Approximate values: calculated results with some random noise added.

In this work, the migration barrier (along [0 1 0]) for diffusion of Al-site Si via Al vacancies in Al2O3 (C2/m, no. 12, θ-phase, -2 charge state) at the approximate DFT (r2SCAN) level is 3.84 eV.
The approximate DFT (r2SCAN) number for the shift of the band offsets (In0.5Ga0.5P less GaAs) of the Sc-for-Ga or Sc-for-In substitution at the heterointerface of In0.5Ga0.5P on (001)-oriented GaAs (1.56×10¹⁴ cm⁻²) is about 0.02 eV.
Based on approximate hybrid DFT (HSE06), the migration barrier (in all three dimensions) for diffusion of interstitial Be in Y2O3 (Ia-3, no. 206, bixbyite, +2 charge state) is estimated at 2.04 eV.
[approximate DFT (r2SCAN)] The segregation energy at the deepest site for H solute in Al at 800 K is -0.3 eV.
Modelling the vacancy-W pair (V_Zn–W_In) in InGaZnO4 (P2/m, no. 10, ordered alloy phase) with approximate DFT (r2SCAN), one finds that the transition level above valence band (+1/0) is 2.0 eV.
Our approximate DFT (r2SCAN) estimate of the upper bound on the migration barrier (in all three dimensions) for diffusion of interstitial Zn in SnO (P4/nmm, no. 129, tetragonal, +2 charge state) is 1.19 eV.
Here the transition level above valence band (+3/+1) for the Be-B pair (Be_B–B_N) in h-BN (P63/mmc, no. 194) (remark: B_N–Be_B(+3) may not be converged; B_N–Be_B(+1) may not be converged) is given by approximate PBE0 as about 1.9 eV.
